# Learned estimates of DFT results

Ge<sub>24</sub>H<sub>30</sub>N<sub>4</sub>Cl<sub>6</sub>Fe<sub>2</sub> in P-1, #2 | ML-HSE06 | predicted E<sub>g</sub>: 2.5 eV
Ni<sub>6</sub>Ho<sub>2</sub>O<sub>9</sub> in P-31m, #162 | ML-HSE06 (remark: 4f levels left out) | predicted E<sub>g</sub>: 4.6 eV
Cu<sub>2</sub>In<sub>2</sub>Ge<sub>4</sub>O<sub>13</sub> in P2<sub>1</sub>/m, #11 | ML-HSE06 | predicted E<sub>g</sub>: 3.9 eV
TlPbCdBr5 in P21/c | ML-HSE06 | predicted E<sub>g</sub>: 3.8 eV
PbMoO<sub>3</sub>(CrO<sub>3</sub>) in P-1, #2 | ML-HSE06 | predicted E<sub>g</sub>: 2.5 eV
Ba3Na8SrSn4S16 in P21/c | ML-DD-RSH-CAM with spin-orbit coupling | predicted E<sub>g</sub>: 4.4 eV
AgZn<sub>2</sub>ScO<sub>4</sub> in I-42m, #121 | ML-HSE06 | predicted E<sub>g</sub>: 2.2 eV
Ag<sub>2</sub>MgSe<sub>2</sub> in P3m1, #156 | ML-DD-RSH-CAM with spin-orbit coupling | predicted E<sub>g</sub>: 1.3 eV
Sr<sub>3</sub>Ca<sub>6</sub>MgZn<sub>2</sub>Sn<sub>6</sub> in P1, #1 | ML-HSE06 | predicted E<sub>g</sub>: 0.2 eV
Mg<sub>3</sub>Fe<sub>2</sub>PdO<sub>4</sub>(BO<sub>3</sub>)<sub>2</sub> in Pbam, #55 | ML-HSE06 | predicted E<sub>g</sub>: 2.4 eV
TiTa<sub>2</sub>Se<sub>2</sub>S<sub>4</sub> in R3m, #160 | ML-HSE06 | predicted E<sub>g</sub>: 0.0 eV
MgSn<sub>2</sub>SO<sub>4</sub>F<sub>8</sub> in P-31c, #163 | ML-HSE06 | predicted E<sub>g</sub>: 5.2 eV